Machine-learning estimates, not calculations

According to estimated HSE06, vanadium (V, which isn't a vacancy) on Si's site next to interstitial Mn in 4H-SiC (P63mc) has a binding energy Eb ((vanadium_{Si}–Mn_{i}) (q = -1) from vanadium_{Si} (q = -1) + Mn_{i} (q = 0), positive if bound) of 1.11 eV.
At the surrogate HSE06 level, the Cu_Zr-Ti_Zr complex in monoclinic ZrO2 (P21/c) shows a binding energy (positive if they attract) (Cu_Zr(-3) + Ti_Zr(-1) → Cu_Zr–Ti_Zr(-4)) of -0.29 eV.
According to ML-predicted HSE06, diffusing Co interstitials [+1] in HfO2 (monoclinic) has an activation energy for migration of 2.99 eV.
At the ML-HSE06 level, a complex of Fe at a site normally held by Al and substitutional C on the Al site at nearest-neighbour separation in α-Al2O3 shows a binding energy in the neutral charge state of 1.79 eV.
According to surrogate HSE06, As substituting for N directly beside Lu at a site normally held by Ga in wurtzite GaN (P63mc) has a binding energy (positive if they attract) (As_N(+1) + Lu_Ga(0) + 3 h⁺ → As_N–Lu_Ga(+4)) of 0 eV.
At the estimated HSE06 level, a complex of a vacant B site and substitutional Hf on the B site at nearest-neighbour separation in c-BN (remark: shallow levels aren't counted) shows a transition level above valence band (-1/-2) of 3.22 eV.
According to ML-predicted HSE06, a nearest-neighbor pair of F replacing a Ge atom and As substituting for Ge in SiGe, ordered as zinc blende (the real alloy is random) has a fixed-charge binding energy (q = 0) of 0.89 eV.
According to estimated HSE06, the first-neighbour pair formed by substitutional Ga on the In site and substitutional Nb on the In site in c-In2O3 has a binding energy for all-neutral constituents of 0.12 eV.
According to ML-HSE06, the C_O-Y_La pair in hexagonal La2O3 (P-3m1) has a binding energy at E_F = the conduction band's bottom of -0.05 eV.
According to ML-predicted HSE06, the C_O-Mo_Ga pair in β-Ga2O3 (remark: shallow levels aren't counted) has a transition level above valence band (+7/+6) of 0.72 eV.
At the estimated HSE06 level, an interstitial Fe atom paired with substitutional P on the Al site at nearest-neighbour distance in wurtzite AlN (P63mc) shows a binding energy (attraction positive) for P_Al(+2) + Fe_i(+2) → P_Al–Fe_i(+4) of -1.87 eV.
According to ML-estimated HSE06, Cl on the As sublattice with a single Ti atom replacing Ga as its nearest neighbour in zinc-blende GaAs (F-43m) (remark: shallow levels aren't counted) has an energy of the +1/0 transition below the conduction band bottom of 0.32 eV.
According to ML-predicted HSE06, vacancy-mediated Pt_Si (V_Si partner) in the +2 charge state in Si (Fd-3m) (diamond-cubic) has a migration barrier of 1.71 eV.
According to ML-predicted HSE06, W on the Hf sublattice and one Na atom in an interstitial position on neighbouring sites in HfZrO4 (Pc) (an ordered alloy) (remark: shallow levels aren't counted) has a ε(+3/+2) − E_V of 2.99 eV.
At the surrogate HSE06 level, the W_Al-Y_La pair in rhombohedral LaAlO3 (R-3c) shows a neutral-state association energy of 0.1 eV.
According to surrogate HSE06, a complex of Br substituting for O and a single As atom replacing Si at nearest-neighbour separation in α-quartz SiO2 (remark: shallow levels aren't counted) has a transition level above valence band (+2/0) of 2.47 eV.
According to ML-estimated HSE06, a complex of substitutional molybdenum on the zirconium sublattice and scandium on the silicon site in zircon, ZrSiO4 has a binding energy (positive if they attract) (Mo_Zr(+1) + Sc_Si(-1) → Mo_Zr–Sc_Si(0)) of 0.64 eV.
At the surrogate HSE06 level, the Pt_Ge-Te_Ge pair in diamond-cubic Ge (Fd-3m) shows a Fermi-level-dependent binding energy at the valence band's top of 0.55 eV.